ML-r2SCAN predicts that ZnRhTa in F-43m, no. 216 has a cohesive energy with SOC of 5.05 eV per atom. ML-r2SCAN predicts that Ca2NbZr6 in P-62m, no. 189 has a cohesive energy with SOC of 4.72 eV per atom. ML-r2SCAN+rVV10 gives BaAg2SiSe4 in I222 a cohesive energy with SOC of 3.91 eV per atom. ML-r2SCAN gives CoTa3In in Cm a cohesive energy with SOC of 5.94 eV per atom. ML-r2SCAN+rVV10 gives Tl2CdBr2Cl2 in Ama2 a cohesive energy with SOC of 2.51 eV per atom. ML-r2SCAN+rVV10 predicts that InSb2Se3 in C2/m, no. 12 has a cohesive energy with SOC of 2.97 eV per atom. ML-r2SCAN gives PtRuHf2 in Cmcm, no. 63 a cohesive energy with SOC of 6.80 eV per atom. ML-r2SCAN gives Sn4ZnIn3Sr2 in P-4m2, no. 115 a cohesive energy with SOC of 2.73 eV per atom. ML-r2SCAN gives AlNbTa2 in Fm-3m, no. 225 a cohesive energy with SOC of 6.39 eV per atom. ML-r2SCAN predicts that Nb2AuAl3 in P63/mmc has a cohesive energy with SOC of 5.03 eV per atom. ML-r2SCAN predicts that RuLa6Sb2 in P-62m, no. 189 has a cohesive energy with SOC of 4.66 eV per atom. ML-r2SCAN gives Zn2RhAg in Pmmn, no. 59 a cohesive energy with SOC of 3.02 eV per atom. ML-r2SCAN gives AlOs5Cr2 in P6/mmm, no. 191 a cohesive energy with SOC of 5.99 eV per atom. ML-r2SCAN gives RhNiFe10Hf12 in Immm, no. 71 a cohesive energy with SOC of 5.59 eV per atom. ML-r2SCAN predicts that La2Hf in P4/nmm has a cohesive energy with SOC of 4.48 eV per atom. ML-r2SCAN gives Bi6PtIr in Pmm2, no. 25 a cohesive energy with SOC of 2.84 eV per atom. ML-r2SCAN predicts that NaIO3 in R3c, no. 161 has a cohesive energy with SOC of 3.02 eV per atom. ML-r2SCAN predicts that Pt15Ir3Fe5Se18 in Immm, no. 71 has a cohesive energy with SOC of 4.29 eV per atom. ML-r2SCAN+rVV10 predicts that Bi2Rb8O in Immm, no. 71 has a cohesive energy with SOC of 1.92 eV per atom. ML-r2SCAN+rVV10 predicts that Sn6BaGe2Te6S3 in P-62m, no. 189 has a cohesive energy with SOC of 3.34 eV per atom. ML-r2SCAN gives CuAuTc2Se4 in P-3m1 a cohesive energy with SOC of 3.99 eV per atom. ML-r2SCAN+rVV10 gives CdHgS2 in Pmn21, no. 31 a cohesive energy with SOC of 2.55 eV per atom. ML-r2SCAN gives Ag2Ba2TeSeF2 in P4mm, no. 99 a cohesive energy with SOC of 4.26 eV per atom. ML-r2SCAN predicts that Ca2ZrSnIr2 in P2/m has a cohesive energy with SOC of 4.99 eV per atom. ML-r2SCAN predicts that RuMg2Si2 in C2/m, no. 12 has a cohesive energy with SOC of 4.11 eV per atom. ML-r2SCAN gives Bi4Hf3CsAs in P6/mmm, no. 191 a cohesive energy with SOC of 3.61 eV per atom. ML-r2SCAN predicts that Pt21Ni6Zn2Ca5Ba7 in R3, no. 146 has a cohesive energy with SOC of 4.69 eV per atom. ML-r2SCAN predicts that La2Rh3AuAs4 in P-4m2 has a cohesive energy with SOC of 4.82 eV per atom. ML-r2SCAN+rVV10 gives SnTb4AsSe2 in P2/m, no. 10 a cohesive energy with SOC of 5.32 eV per atom. ML-r2SCAN+rVV10 predicts that Cu2MoS4 in P-42m has a cohesive energy with SOC of 4.29 eV per atom. ML-r2SCAN predicts that Mg2IrInC in P4/mmm has a cohesive energy with SOC of 4.08 eV per atom. ML-r2SCAN gives Au8Ir7Bi6Al16Mg8Ba4 in P4/mmm, no. 123 a cohesive energy with SOC of 3.96 eV per atom.